Machine-learned estimates follow: all values approximate what the named method would give, and none is a calculation or measurement. Some random noise has been added.

Checked the ML-r2SCAN segregation energy per dopant atom for the O interstitial at the interface of amorphous Ta0.7Ga0.3O2.2 on Si(001) (remark: an idealized interface; a learned potential made the glass) and got -0.32 eV.
If ML-HSE06 is used for the nearest-neighbour pair of Se at a site normally held by N and an interstitial vanadium atom in Si3N4 (P63/m), the resulting neutral-pair binding energy is 0.3 eV.
ML-r2SCAN work of separation after relaxation for a layer of Bi(0001) on a substrate of LaB6(111) (calcium hexaboride structure) with 10.1 Cl atoms per square nanometre sandwiched between them (remark: not checked against measurements): about 0.3 J/m2.
ML-HSE06 | the defect formed when the S monovacancy captures the Pd interstitial in MoS2 (P63/mmc) | association energy (energy released on pairing, with all species neutral) | 2.3 eV
Question: For 4H-SiC containing the Co-on-Si substitution and the B interstitial as nearest neighbours, what is the pair stabilization energy (energy saved by combining two neutral defects into a neutral complex) in ML-HSE06? Answer: 5.4 eV.
The ML-HSE06 functional places the pair binding energy (neutral charge states, negative if unbound) for the first-neighbour pair formed by one As atom in place of a host La atom and the Mg-on-La substitution in rhombohedral LaAlO3 at 3.9 eV.
As for the first-neighbour pair formed by one O atom in an interstitial position and substitutional Hf in silicon, the neutral binding energy (referenced to the two isolated neutral defects, positive if pairing is favoured) with ML-HSE06 comes out at 1.1 eV.
For one Ni atom in an interstitial position added to a dopant-vacancy complex of composition InV in Ge (Fd-3m), the sequential binding energy (energy with which the preformed neutral cluster holds one further neutral interstitial) expected from ML-HSE06 is 2.62 eV.
Note on one Zn atom in an interstitial position at the interface of BeAu on Si(111) (remark: an idealized interface): segregation energy (minimum dopant energy over interface sites minus its energy within the semiconductor) with ML-r2SCAN is -1.3 eV.
The segregation energy per atom (most stable interface position minus a position inside the semiconductor) for a single Cl interstitial placed at the Pb (fcc)-on-Ge(001) interface (remark: an idealized interface), according to ML-r2SCAN, is -4.09 eV.
Checked the ML-r2SCAN segregation energy per atom (most stable interface position minus a position inside the semiconductor) for the Os (hcp)/Si(110) interface with As at a site normally held by Si (remark: an idealized interface) and got -0.71 eV.
